Estimates, from a fitted model

Columns: ML-estimated band gap [eV]; ML-estimated volume modulus [GPa]; ML-estimated formation energy [eV per atom]; ML-estimated shear modulus μ [GPa]
Cs₄Mg₃PdCl₁₂ is 2.78 21.9 -2.06 12
KV2Br3O13 is 2.40 24.2 -0.86 16
CdTe₃ is 0.85 26.3 -0.19 13
KGe₅BiPdO₁₃ is 2.69 65 -1.76 29
Ce₄Ge₀.₀₂Si₂.₉₈S₁₂ is 2.67 58 -1.76 26
Sr₃PO₅F (P2₁/c) is 6.36 88 -3.40 42
Ca0.95Ba0.05Te is 3.69 40.6 -1.90 26
Ca4.95Zn0.05S4 is 2.42 57 -2.21 31
Cd₀.₅₇Cu₀.₄₃O (Fm-3m) is 1.39 128 -1.05 43
Cs₃Li₃V₆S₂O₂₂ is 2.64 34.1 -2.34 19
BaTeMo1.8W0.2O9 is 3.07 54 -2.11 27
BaTb₂Se₄ is 2.14 55 -2.23 28
C₂ClO is 2.90 8.4 -0.21 4.7
Sb2SeI2O11 is 3.58 41.0 -0.97 24
Sr3Se5Mo is 1.05 41.9 -1.60 20
Na₀.₉₄Cs₀.₀₆Nb₂PS₁₀ is 1.77 22.3 -0.77 12